Surrogate-model predictions

Si, Y interstitial carrying total charge +1, diamond-cubic | surrogate r2SCAN | migration barrier: 1.71 eV
wurtzite GaN, interstitial Cu immediately neighbouring the Ga_i defect | ML-predicted HSE06 (remark: shallow levels aren't counted) | location of ε(+4/+2) above the valence band edge: 1.19 eV
beta-Ga2O3 [C2/m], single In atom replacing Ga with an interstitial Fe atom as its nearest neighbour | surrogate HSE06 | binding energy at E_F = mid-gap: -0.04 eV
WSe2 [P63/mmc], S_i^+1, bulk 2H | ML-estimated r2SCAN | migration barrier: 0.97 eV
4H-SiC, single La atom replacing Si and the As-on-Si substitution on neighbouring sites | ML-HSE06 | defect-pair binding energy for As_Si(+1) + La_Si(-1) → As_Si–La_Si(0): 0.49 eV
monoclinic ZrO2 [P21/c], Ti on the Zr sublattice as a nearest neighbour of the Re-on-Zr substitution | estimated HSE06 | defect-pair binding energy for Re_Zr(+2) + Ti_Zr(0) → Re_Zr–Ti_Zr(+2): 0.16 eV
polar orthorhombic HfO2, N interstitial carrying total charge -3 | surrogate HSE06 | kinetic barrier to long-range diffusion: 1.33 eV
bixbyite In2O3, 1NN complex of a single Sr atom replacing In with a single Co interstitial | estimated HSE06 | binding energy (positive if they attract) (Sr_In(-1) + Co_i(+2) → Sr_In–Co_i(+1)): 1.03 eV
zinc-blende ZnSe [F-43m], Mo substituting for Zn immediately neighbouring substitutional In on the Zn site | ML-HSE06 (remark: shallow levels aren't counted) | transition level above valence band (+3/+2): 0.29 eV
zinc-blende InP, Hf occupying one In site in the first coordination shell of one O atom in place of a host P atom | estimated HSE06 | binding energy (positive if they attract) (Hf_In(+1) + O_P(0) + e⁻ → Hf_In–O_P(0)): 0.63 eV
wurtzite ZnO, interstitially diffusing Ni in charge state +1 | ML-HSE06 | rate-limiting migration barrier: 0.42 eV
CdTe, S_int^+1, zinc-blende | ML-HSE06 | kinetic barrier to long-range diffusion: 0.69 eV
Si2N2O [Cmc21], titanium at a silicon site beside substitutional sulfur on the nitrogen sublattice | surrogate HSE06 | binding energy (positive if they attract) (S_N(-1) + Ti_Si(-2) → S_N–Ti_Si(-3)): -0.25 eV
α-Al2O3, Ge_Al substitutional defect and Ga occupying one O site side by side | ML-HSE06 | complex binding energy for total charge -4: 0.44 eV
InGaZnO4 [P2/m], V_O defect as a nearest neighbour of a single Si atom replacing Ga, an ordered alloy | estimated HSE06 | binding energy (positive if they attract) (Si_Ga(+1) + v_O(0) → Si_Ga–v_O(+1)): -0.43 eV
cubic BN, nearest-neighbour pair of an extra Na atom between lattice sites and Sb on the B sublattice | ML-predicted HSE06 | energy gain upon Sb_B(+1) + Na_i(+1) → Sb_B–Na_i(+2): -0.22 eV
rutile TiO2, first-neighbour pair formed by a single As atom replacing O and the O monovacancy | surrogate HSE06 | neutral complex dissociation energy: 1.66 eV
low quartz (SiO2), first-neighbour pair formed by the Ga-on-Si substitution and one Sb atom in place of a host Si atom | ML-estimated HSE06 (remark: shallow levels aren't counted) | thermodynamic charge transition level (0/-2) from the valence band: 5.7 eV
rutile SnO2, one Ge atom in place of a host Sn atom and Lu on the Sn sublattice on neighbouring sites | ML-estimated HSE06 (remark: shallow levels aren't counted) | 0/-1 transition level relative to the CBM (downward): 1.87 eV
hafnon, HfSiO4, complex of lanthanum at a hafnium site and yttrium at a silicon site | ML-HSE06 | binding energy (positive if they attract) (La_Hf(0) + Y_Si(+1) → La_Hf–Y_Si(+1)): 0.53 eV
hexagonal La2O3, Ni on interstitial sites, q = +1 | surrogate HSE06 | migration energy: 0.67 eV
wurtzite AlN, B on Al's site next to Mn on Al's site | surrogate HSE06 | charge-neutral pair binding energy: 0.26 eV
tetragonal SrTiO3, Hf_Sr-K_Sr complex | surrogate HSE06 | E_B (neutral): 3.05 eV
zinc-blende GaAs, As-on-Ga substitution directly beside the In-on-Ga substitution | ML-estimated HSE06 | binding energy in the neutral charge state: 0.08 eV
zinc-blende GaP, Be_Ga-Cr_i complex | ML-HSE06 (remark: shallow levels aren't counted) | transition level above valence band (0/-1): 1.89 eV
cubic Y2O3 [Ia-3], Mg on Y's site next to interstitial vanadium (V, which isn't a vacancy) | ML-estimated HSE06 (remark: shallow levels aren't counted) | trap depth Ec − Et (1+/0): 1.86 eV
YOF [R-3m], S atom at an interstitial site in charge state 0, rhombohedral | surrogate r2SCAN | migration enthalpy: 1.05 eV
cubic Sc2O3, P substituting for Sc as a nearest neighbour of a single Ge atom replacing Sc | estimated HSE06 (remark: shallow levels aren't counted) | E(-3/-5) − E_VBM: 5.69 eV
HfZrO4 [Pc], Ba_Zr substitutional defect next to the Si_Zr substitutional defect, an ordered alloy | ML-estimated HSE06 | stabilization energy of the pair in Ba_Zr(-2) + Si_Zr(0) → Ba_Zr–Si_Zr(-2): 1.03 eV
Si3N4 [P63/m], Ag migration by the interstitial mechanism, β-phase, charge +2 | ML-predicted r2SCAN | activation energy for migration: 0.14 eV